Machine-learning estimates, not calculations

We ran ML-predicted HSE06 on a vanadium interstitial defect complexed with a zinc atom occupying a gallium lattice site in zinc-blende GaAs (remark: shallow levels aren't counted) and found that its (1+/0) charge transition level below the CBM is 0.58 eV. When vacancy-mediated sulfur diffusion on the oxygen sublattice in bixbyite Y2O3 (q = 0) is calculated with surrogate HSE06, the migration barrier is 3.01 eV. When the yttrium–germanium complex (Y_Ga–Ge_Ga) in hexagonal GaN is calculated with ML-predicted HSE06, the complex binding energy for EF at midgap (positive = bound) is 0.06 eV. We ran surrogate HSE06 on the zinc–tungsten complex (Zn_Al–W_Al) in theta-Al2O3 (space group C2/m) (remark: shallow levels aren't counted) and found that its (0/1-) charge transition level above the VBM is 5 eV. When Ba on Si's site next to interstitial Ni in diamond cubic Si (space group Fd-3m) is calculated with ML-HSE06, the complex binding energy for Ba_Si (q = +1) + Ni_i (q = 0) -> (Ba_Si–Ni_i) (q = +1) (positive = bound) is 0.88 eV. We ran ML-HSE06 on interstitial chromium diffusion in zinc-blende InP (q = +2) and found that its migration barrier is 0.99 eV. We ran ML-estimated HSE06 on the iron–phosphorus complex (Fe_i–P_Si) in beta-Si3N4 and found that its complex binding energy for P_Si (q = 0) + Fe_i (q = 0) -> (P_Si–Fe_i) (q = 0) (positive = bound) is 1.93 eV. When As on In's site next to Ta on In's site in bixbyite In2O3 (space group Ia-3) is calculated with estimated HSE06, the complex binding energy for Fermi level at the host's own trapped hole's level (positive = bound) is -0.91 eV. When Te migration by the vacancy mechanism in La2O3 (space group P-3m1) (hexagonal, on O's site, paired with a vacancy of O, charge -2) is calculated with estimated r2SCAN, the migration barrier is 3.28 eV. When the antimony–chlorine complex (Sb_Si–Cl_C) in 4H-SiC is calculated with ML-HSE06 (remark: shallow levels aren't counted), the (4+/3+) charge transition level above the VBM is 0.58 eV. When the chromium–arsenic complex (Cr_i–As_O) in monoclinic HfO2 is calculated with ML-predicted HSE06 (remark: shallow levels aren't counted), the (8+/6+) charge transition level above the VBM is 1.16 eV. When interstitial arsenic diffusion in tetragonal ZrO2 (q = +1) is calculated with estimated r2SCAN, the migration barrier is 1.37 eV. We ran estimated HSE06 on the chromium–tellurium complex (Cr_i–Te_C) in diamond (C) and found that its complex binding energy for EF at the VBM (positive = bound) is -2.67 eV. When the antimony–boron complex (Sb_La–B_Al) in rhombohedral LaAlO3 (space group R-3c) is calculated with ML-HSE06 (remark: shallow levels aren't counted), the (2-/4-) charge transition level above the VBM is 5.3 eV. When Ag on Si's site next to interstitial Na in alpha-quartz SiO2 (space group P3221) is calculated with ML-estimated HSE06 (remark: shallow levels aren't counted), the (0/1-) charge transition level above the VBM is 2.23 eV. We ran ML-estimated HSE06 on W on Mo's site next to interstitial Na in 2H-MoS2 (space group P63/mmc) and found that its complex binding energy for W_Mo (q = 0) + Na_i (q = +1) -> (W_Mo–Na_i) (q = +1) (positive = bound) is -0.1 eV. When interstitial germanium diffusion in rhombohedral LiTaO3 (q = +2) is calculated with ML-HSE06, the migration barrier is 1.4 eV. We ran estimated HSE06 on Be on Sn's site next to P on Sn's site in alpha-SnO (space group P4/nmm) (remark: shallow levels aren't counted) and found that its (1+/0) charge transition level below the CBM is 0.25 eV. When vacancy-mediated nickel diffusion on the magnesium sublattice in rock-salt MgO (q = 0) is calculated with ML-estimated HSE06, the migration barrier is 2.56 eV. We ran ML-predicted HSE06 on the vacancy–chlorine complex (V_Si–Cl_N) in sinoite (Si2N2O) (remark: shallow levels aren't counted) and found that its (3-/4-) charge transition level above the VBM is 5.79 eV. We ran ML-estimated HSE06 on the potassium–iron complex (K_i–Fe_Zn) in InGaZnO4 (space group P2/m) (ordered alloy) (remark: shallow levels aren't counted) and found that its (2+/1+) charge transition level above the VBM is 1.69 eV. When the phosphorus–beryllium complex (P_Ce–Be_Ce) in ceria (CeO2) is calculated with estimated HSE06, the complex binding energy for Be_Ce (q = +2) + P_Ce (q = +1) -> (Be_Ce–P_Ce) (q = +3) (positive = bound) is 0.94 eV. When the phosphorus–nitrogen complex (P_In–N_As) in CuAu-type InGaAs2 (ordered alloy) is calculated with ML-predicted HSE06 (remark: shallow levels aren't counted), the (2+/1+) charge transition level above the VBM is 0.05 eV. When the hydrogen–carbon complex (H_i–C_S) in sphalerite (ZnS) is calculated with surrogate HSE06 (remark: shallow levels aren't counted), the (1+/0) charge transition level above the VBM is 0.4 eV.